C24H20N2O6 [P-1], temp. 300 K | ML-DFT (r2SCAN) | lattice contribution to thermal conductivity in the isotopically pure limit: 1.73 W/(m·K)